Approximate values from a learned model for known or invented materials (not first-principles results):

formula; space group; functional; plasma frequency [eV]
Mn2Y5C7; Cmmm, #65; ML-r2SCAN; 1.9